Estimates for ideal, clean interfaces

According to surrogate r2SCAN+rVV10, ThGe (100) on top of AlAs (110) (remark: this method failed a lab check: work of separation) has a work of separation per unit area of 1.07 J m-2. At the surrogate r2SCAN+rVV10 level, In (110) on top of RbAlF4 (001) (remark: this method failed a lab check: work of separation) shows a work of separation per unit area of 0.16 J m-2. According to surrogate r2SCAN+rVV10, Ge (100) on top of BiOI (001) has a work of separation per unit area of 0.34 J m-2. According to surrogate r2SCAN+rVV10, LaRh2 (100) on top of Ag2BaS2 (0001) (remark: this method failed a lab check: work of separation) has a work of separation per unit area of 2.29 J m-2. According to surrogate r2SCAN+rVV10, HgIn (01-12) on top of Ca2Si (001) (remark: this method failed a lab check: work of separation) has a work of separation per unit area of 1.42 J m-2. At the surrogate r2SCAN+rVV10 level, HfSiS (001) on top of Nb3Te (100) shows a work of separation per unit area of 1.58 J m-2. According to surrogate r2SCAN+rVV10, KErS2 (0001) on top of trigonal La2O3 (0001) has a work of separation per unit area of 0.29 J m-2. At the surrogate r2SCAN+rVV10 level, MnIr (112) on top of MnSb (10-10) shows a work of separation per unit area of 2.67 J m-2. According to surrogate r2SCAN+rVV10, Nb4O5 (100) on top of CuGaTe2 (110) (remark: this method failed a lab check: work of separation) has a work of separation per unit area of 1.81 J m-2. According to surrogate r2SCAN+rVV10, Fm-3m Au(100) on P63/mmc Ru(10-11) has a work of separation per unit area of 3.41 J m-2. According to surrogate r2SCAN+rVV10, rock-salt NbN (100) on top of LiOH (001) (remark: this method failed a lab check: work of separation) has a work of separation per unit area of 0.63 J m-2. According to surrogate r2SCAN+rVV10, PaAs2 (001) on top of LaCuOSe (102) (remark: this method failed a lab check: work of separation) has a work of separation per unit area of 1.41 J m-2. According to surrogate r2SCAN+rVV10, K2PtS2 (001) on top of KI (100) has a work of separation per unit area of 0.31 J m-2. At the surrogate r2SCAN+rVV10 level, R-3m Ca2PI(10-14) on Fm-3m KCl(110) shows a work of separation per unit area of 0.4 J m-2. At the surrogate r2SCAN+rVV10 level, MoSi2 (101) on top of Pt5Se4 (001) shows a work of separation per unit area of 1.79 J m-2. According to surrogate r2SCAN+rVV10, Ni2Si (100) on top of Ti2Se (100) has a work of separation per unit area of 3.71 J m-2. At the surrogate r2SCAN+rVV10 level, hexagonal La (0001) on top of Ir (110) shows a work of separation per unit area of 4.81 J m-2. At the surrogate r2SCAN+rVV10 level, Co2MnGa (100) on top of Cu2ZnSnSe4 (100) (remark: this method failed a lab check: work of separation) shows a work of separation per unit area of 2.49 J m-2. At the surrogate r2SCAN+rVV10 level, La (111) on top of NiSi2 (111) (remark: this method has passed no lab check, and failed one on pairs that react) shows an interface separation energy of 2.79 J m-2. At the surrogate r2SCAN+rVV10 level, RbTmO2 (10-14) on top of InAs (110) shows a work of separation per unit area of 0.51 J m-2. At the surrogate r2SCAN+rVV10 level, Fm-3m Mg2Si(111) on Pnma SrZnO2(100) shows a work of separation per unit area of 1.3 J m-2. According to surrogate r2SCAN+rVV10, Bi2SiO5 (100) on top of BiO2 (100) has a work of separation per unit area of 1.07 J m-2. At the surrogate r2SCAN+rVV10 level, Bi (01-12) on top of Ti2O3 (01-12) shows a work of separation per unit area of 0.82 J m-2. According to surrogate r2SCAN+rVV10, In (001) on top of RbTmS2 (0001) (remark: this method failed a lab check: work of separation) has a work of separation per unit area of 0.25 J m-2. According to surrogate r2SCAN+rVV10, Ru (0001) on top of hexagonal CdSe (11-20) (remark: this method failed a lab check: work of separation) has a work of separation per unit area of 1.76 J m-2. At the surrogate r2SCAN+rVV10 level, Fd-3m ScNi2(111) on P-3m1 ZrTe2(0001) shows a work of separation per unit area of 1.5 J m-2. At the surrogate r2SCAN+rVV10 level, ferroelectric orthorhombic HfO2 (100) on top of TlAgTe (100) shows a work of separation per unit area of 0.43 J m-2. At the surrogate r2SCAN+rVV10 level, Ir2Si (001) on top of La2Hf2O7 (110) (remark: this method failed a lab check: work of separation) shows a work of separation per unit area of 1.17 J m-2. At the surrogate r2SCAN+rVV10 level, VTc (100) on top of ZrSi2 (010) shows a work of separation per unit area of 4.96 J m-2. According to surrogate r2SCAN+rVV10, Fd-3m LiGa(100) on Fm-3m CaO(100) (remark: this method failed a lab check: work of separation) has a work of separation per unit area of 0.78 J m-2. At the surrogate r2SCAN+rVV10 level, B (01-12) on top of SrO2 (001) shows a work of separation per unit area of 4.47 J m-2. According to surrogate r2SCAN+rVV10, I4/mcm CoSn2(101) on R-3m B6As(10-11) (remark: this method failed a lab check: work of separation) has a work of separation per unit area of 2.89 J m-2.